Estimated by a model fitted to DFT

diamond cubic Si [Fd-3m], interstitial Li next to interstitial Si | estimated HSE06 | pairing energy (neutral pair from neutral constituents, positive = bound) 1.2 eV
4H-SiC [P63mc], Ga on Si's site next to Mg on C's site | ML-HSE06 | pairing energy (Ga_Si′ + Mg_C^•• -> (Ga_Si–Mg_C)^•, positive = bound) 1.68 eV